Surrogate-model predictions

C2/m Hf2Te(100) on Fm-3m NiSi2(111) by ML-estimated r²SCAN+rVV10 → work of separation 2.03 J/m²
ScNiBi (110) grown on CsAu (110) by ML-estimated r²SCAN+rVV10 → work of separation 1.18 J/m²
P21/c MoO2(10-1) on Pmmn TaNi3(001) by ML-estimated r²SCAN+rVV10 → work of separation 2.2 J/m²
SrP (10-10) grown on cubic SrZrO3 (100) by ML-estimated r²SCAN+rVV10 → work of separation 1.31 J/m²
Pt3Ge (211) grown on Rh (111) by ML-estimated r²SCAN+rVV10 → work of separation 3.77 J/m²
Be(0001) on AlN(11−20) (wurtzite structure) by ML-estimated r²SCAN+rVV10 (remark: this method failed its lab check) → work of separation 1.76 J/m²
TiC (100) grown on Co2MnSi (110) by ML-estimated r²SCAN+rVV10 → work of separation 2.8 J/m²
PdCoO2 (01-12) grown on monoclinic MoTe2 (001) by ML-estimated r²SCAN+rVV10 → work of separation 0.78 J/m²
MoSi2 (001) grown on Pb (111) by ML-estimated r²SCAN+rVV10 → work of separation 1.49 J/m²
Sc3InN (110) grown on TiAl (001) by ML-estimated r²SCAN+rVV10 → work of separation 2.17 J/m²
TmAu (100) grown on Ti2N (111) by ML-estimated r²SCAN+rVV10 → work of separation 3.3 J/m²
ScAl3 (110) grown on V3Sb (110) by ML-estimated r²SCAN+rVV10 → work of separation 4.58 J/m²
ZrSi2 (021) grown on Fe3Al (110) by ML-estimated r²SCAN+rVV10 → work of separation 3.27 J/m²
Im-3m Na(111) on 6H SiC(10-10) by ML-estimated r²SCAN+rVV10 (remark: this method failed a lab check: work of separation) → work of separation 1.94 J/m²
InTe (111) grown on AgAlTe2 (110) by ML-estimated r²SCAN+rVV10 (remark: this method failed a lab check: work of separation) → work of separation 0.53 J/m²
Ca3VN3 (100) grown on t-HfO2 (001) by ML-estimated r²SCAN+rVV10 → work of separation 1.49 J/m²
Co2MnGa (100) grown on LaRu2 (111) by ML-estimated r²SCAN+rVV10 → work of separation 3.38 J/m²
HfSi (210) grown on CaZnF4 (001) by ML-estimated r²SCAN+rVV10 (remark: this method failed a lab check: work of separation) → work of separation 1.31 J/m²
LuMg (100) grown on NiGe (001) by ML-estimated r²SCAN+rVV10 → work of separation 3.23 J/m²
Pm-3m SrHg(111) on F-43m GaN(111)A by ML-estimated r²SCAN+rVV10 (remark: this method failed a lab check: work of separation) → work of separation 1.95 J/m²
TiSi2 (010) (Fddd) grown on CsS (011) by ML-estimated r²SCAN+rVV10 (remark: this method failed a lab check: work of separation) → work of separation 0.39 J/m²
I4/mcm Ta2Ni(110) on P3121 AlPO4(0001) by ML-estimated r²SCAN+rVV10 (remark: this method failed a lab check: work of separation) → work of separation 2.85 J/m²
Cu2CdGeSe4 (001) grown on ZnSnP2 (100) by ML-estimated r²SCAN+rVV10 → work of separation 0.42 J/m²
Ti2GaN (0001) grown on hexagonal NbN (10-12) by ML-estimated r²SCAN+rVV10 → work of separation 4.81 J/m²